ZrRaSb2O6 (space group P-3m1, trigonal) was studied in ML-r2SCANh, where its static permittivity equals 11.3.
NbLaSeF4 (space group P63/mmc, hexagonal) was studied in ML-DFT-r2SCAN, where its static permittivity equals 13.3.
KRaP (space group Pnma) was studied in ML-HSEsol, where its static permittivity equals 17.4.
Within ML-DFT-r2SCAN, thallium titanyl phosphate (TlTiO(PO4)) (space group Pna21, orthorhombic) is found to have a static permittivity of 27.5.
Within ML-r2SCAN+U, with HSE06's ε∞, MoYO4 (space group Cmmm, orthorhombic) is found to have a static permittivity of 52.7.
Within ML-r2SCAN+U and HSE06, Se2Mo3O12 (space group Pbcn, orthorhombic) is found to have a static permittivity of 10.6.
Within ML-r2SCAN and r2SCAN+rVV10, Li2Se3 (space group Cmc21, orthorhombic) is found to have a static permittivity of 14.2.
Within ML-r2SCAN and r2SCAN+rVV10, SnAgY3Se7 (space group P63, hexagonal) is found to have a static permittivity of 16.8.
Within ML-r2SCAN and r2SCAN+rVV10, BaTeS3 (space group Pna21, orthorhombic) is found to have a static permittivity of 13.8.
Within ML-DFT-HSE06, gallium antimonate (GaSbO4) (space group P-421m, tetragonal) is found to have a static permittivity of 12.3.
Within ML-DFT-r2SCAN, Si2BVO8 (space group P-4, tetragonal) is found to have a static permittivity of 4.87.
Cr2TiLu12O23 (space group P-3m1, trigonal) was studied in ML-r2SCAN and r2SCAN+rVV10, where its static permittivity equals 15.0.
Pa3K2CsH6S8O4 (space group Cm, monoclinic) was studied in ML-DFT-r2SCAN, where its static permittivity equals 11.2.
Tl2Zn(In2P2O7)2·2H2O (space group P-1, triclinic) was studied in ML-DFT-r2SCAN, where its static permittivity equals 13.1.
Within ML-r2SCAN+U and HSE06, FeBeSiO4 (space group R-3, rhombohedral) is found to have a static permittivity of 7.4.
Er2O2S (space group P-3m1) was studied in ML-DFT-r2SCAN, where its static permittivity equals 12.8.
Cr2Ba2OSe2F2 (space group C2/c, monoclinic) was studied in ML-r2SCAN+U and HSE06, where its static permittivity equals 12.9.
Within ML-r2SCAN+rVV10 and HSE06, C13H14BrNO3 (space group P-3c1, trigonal) is found to have a static permittivity of 3.79.
Within ML-r2SCAN and r2SCAN+rVV10, yttrium(III) chloride (YCl3) (space group Cmcm, orthorhombic) is found to have a static permittivity of 7.3.
WNa2F6 (space group C2/m, monoclinic) was studied in ML-r2SCAN+U+rVV10 and HSE06, where its static permittivity equals 5.80.
Within ML-PBEsol+U, beta1-ThK2F6 is found to have a static permittivity of 8.7.
Within ML-r2SCANh, Ho3LaS6 (space group P21/m, monoclinic) is found to have a static permittivity of 14.9.
ZnSeI4 (space group I-4, tetragonal) was studied in ML-DFT-r2SCAN, where its static permittivity equals 9.9.
FrFe3Po2O6F6 (space group P-3m1, trigonal) was studied in ML-r2SCAN+U and HSE06, where its static permittivity equals 15.2.